Surrogate-model predictions

| compound | symmetry | system | theory | result |
|---|---|---|---|---|
| wurtzite ZnO | P6₃mc | defect pair of a Nb atom occupying a Zn lattice site and an interstitial H atom | surrogate HSE | association energy (Nb_Zn⁺³ + Hᵢ⁺¹ ⇌ (Nb_Zn–Hᵢ)⁺⁴, > 0 is attractive) -1.23 eV |
| m-HfO₂ | - | defect pair of a S atom occupying an O lattice site and an Y atom occupying a Hf lattice site | ML-predicted HSE | association energy (S_O⁺⁶ + Y_Hf⁻¹ ⇌ (S_O–Y_Hf)⁺⁵, > 0 is attractive) 1.65 eV |
| 2H-WS2 | P63/mmc | Cl on S's site next to Hf on W's site | ML-estimated HSE | association energy (EF = Ev + Eg/2, > 0 is attractive) 1.49 eV |
| 2H-MoS₂ | P6₃/mmc | defect pair of a La atom occupying a Mo lattice site and a Ti atom occupying a Mo lattice site | estimated HSE | association energy (La_Mo⁻¹ + Ti_Mo⁻¹ ⇌ (La_Mo–Ti_Mo)⁻², > 0 is attractive) -0.02 eV |
| wurtzite GaN | - | defect pair of a Sc atom occupying a Ga lattice site and an interstitial O atom | surrogate HSE | association energy (neutral defects, > 0 is attractive) 0.56 eV |
| ZrSiO4 | I41/amd | Ag on Zr's site next to Be on Zr's site | ML-predicted HSE | association energy (Ag_Zr⁻² + Be_Zr⁻² ⇌ (Ag_Zr–Be_Zr)⁻⁴, > 0 is attractive) -0.43 eV |
| bixbyite In₂O₃ | - | defect pair of a Ge atom occupying an In lattice site and a K atom occupying an In lattice site | surrogate HSE | association energy (Ge_In⁺¹ + K_In⁻¹ ⇌ (Ge_In–K_In)⁰, > 0 is attractive) 1.01 eV |
| hexagonal La2O3 | P-3m1 | Cl on O's site next to interstitial Cr | ML-predicted HSE | association energy (neutral defects, > 0 is attractive) 0.72 eV |
| monoclinic ZrO₂ | - | defect pair of a Ga atom occupying a Zr lattice site and an interstitial Be atom | ML-HSE | association energy (Fermi level at the host's own trapped hole's level, > 0 is attractive) 0.26 eV |
| rutile SnO₂ | P4₂/mnm | defect pair of a La atom occupying a Sn lattice site and a Si atom occupying a Sn lattice site | ML-estimated HSE | association energy (La_Sn⁰ + Si_Sn⁰ ⇌ (La_Sn–Si_Sn)⁰, > 0 is attractive) 1.02 eV |
| alpha-Al₂O₃ | - | defect pair of a Sn atom occupying an Al lattice site and an Al vacancy defect | ML-HSE | association energy (Sn_Al⁻¹ + Vac_Al⁻³ ⇌ (Sn_Al–Vac_Al)⁻⁴, > 0 is attractive) -0.5 eV |
| c-BN | - | defect pair of a Ge atom occupying a B lattice site and an interstitial Na atom | ML-HSE | association energy (Ge_B⁻¹ + Naᵢ⁺¹ ⇌ (Ge_B–Naᵢ)⁰, > 0 is attractive) 1.97 eV |
| c-Si | - | defect pair of an interstitial C atom and an interstitial Co atom | surrogate HSE | association energy (neutral defects, > 0 is attractive) 1.56 eV |
| InGaZnO4 | P2/m | Li on Ga's site next to P on Ga's site, an ordered alloy | estimated HSE | association energy (Li_Ga⁻² + P_Ga⁺² ⇌ (Li_Ga–P_Ga)⁰, > 0 is attractive) 1.77 eV |
| diamond-cubic Ge | - | defect pair of Al at a substitutional site and an interstitial Cr atom | ML-estimated HSE | association energy (neutral defects, > 0 is attractive) 1.3 eV |
| zircon-type HfSiO₄ | - | defect pair of a C atom occupying a Hf lattice site and a P atom occupying a Si lattice site | ML-estimated HSE | association energy (C_Hf⁻⁴ + P_Si⁻¹ ⇌ (C_Hf–P_Si)⁻⁵, > 0 is attractive) 1.1 eV |